Surrogate-model predictions

crystal & symmetry & system & method & result \\
\hline
HfO2 & Pca21 & Ti on Hf's site next to interstitial Cu & estimated HSE06 hybrid DFT & pair binding energy for neutral pair from neutral constituents (isolated defects minus complex) 2.2 eV \\
4H-silicon carbide & - & vacancy-assisted diffusion of substitutional Na on Si sites, singly positive & estimated r2SCAN meta-GGA & migration barrier 4.61 eV \\
wurtzite GaN & P63mc & La on Ga's site next to Si on N's site & estimated HSE06 hybrid DFT & pair binding energy for (La$_\text{Ga}$-Si$_\text{N}$)$^{2+}$ from La$_\text{Ga}^{+}$ + Si$_\text{N}^{+}$ (isolated defects minus complex) 0.96 eV \\
diamond cubic Si & Fd-3m & Ag on Si's site next to Au on Si's site & ML-estimated HSE06 hybrid DFT & pair binding energy for (Ag$_\text{Si}$-Au$_\text{Si}$)$^{+}$ from Ag$_\text{Si}^{0}$ + Au$_\text{Si}^{+}$ (isolated defects minus complex) 1.63 eV \\